# Properties predicted by machine learning for materials that may not exist (not first-principles results)

We ran ML-r²SCAN on a Sn3Si/amorphous alumina gate stack (remark: a learned potential made the glass; this method failed a lab check) and found that its effective work function is 4.24 eV.